orthorhombic magnesium cobaltite [Pnma, orthorhombic] | ML-r2SCAN+U | estimated energy gap 2.23 eV
monoclinic RaTa4Pb2O13 [P21, monoclinic] | ML-r2SCAN+rVV10 | estimated energy gap 3.08 eV
tetragonal FePd12Bi3 [P4/mmm, tetragonal] | ML-r²SCAN | estimated energy gap 0.00 eV
C17H14Cl2N2O2 [P-1], (01-1) surface, from the bulk band edges | ML-HSE06 | valence band maximum below the vacuum level 5.83 eV
monoclinic Mg2NiWO6 [P21/c, monoclinic] | ML-r2SCAN+U | static dielectric constant 20.7
orthorhombic NaPd2PtSi2(011) slab [Imm2, orthorhombic] | ML-r²SCAN | surface energy per unit area 1.06 J m⁻²
orthorhombic NaSc6Bi4Te3 [Pma2, orthorhombic] | ML-GGA-PBEsol | ρ(300 K) 42.1 micro-ohm cm
amorphous 59Ta2O5·33Al2O3·8La2O3 | ML-r²SCAN (remark: a learned potential made the glass) | zero-frequency dielectric constant 14.8
orthorhombic Bi24V2O41 [P222, orthorhombic], iron incorporated on the vanadium sublattice (Fe_{V}) | an ML model of the study of a defect (r2SCAN, against HSE06's band edges, with one trapped carrier's self-interaction removed) (remark: further charges may be stable) | formation energy of the defect with the Fermi level at mid-gap, under growth conditions that favour it 0.49 eV
hexagonal Ni2Mo3O8 [P63mc, hexagonal] | ML-r2SCAN+U | hole effective mass m_h* 8.0 m₀
film of Pd2Ga on SiGe (110) | ML-r²SCAN | specific interfacial energy 0.48 J m⁻²
trigonal Zr2Zn2As(0001) slab [P-3m1, trigonal] | ML-r²SCAN | electron work function 4.44 eV
monolayer BiOBr on ZrC(100) | ML-r2SCAN+rVV10 | work of adhesion W_adh for rigid separation 0.38 J m⁻²
pyroxene CaNiGe2O6 | ML-HSE06 | high-frequency relative permittivity 3.38
orthorhombic Nd3Er2Ag5O15 [Pna21, orthorhombic] | ML-r²SCAN | static dielectric constant 14.4
Mg2Sn (111) on a TaGe2 (0001) substrate | ML-r2SCAN+rVV10 (remark: this method failed a lab check) | work per unit area to separate the interface into two free surfaces 1.59 J m⁻²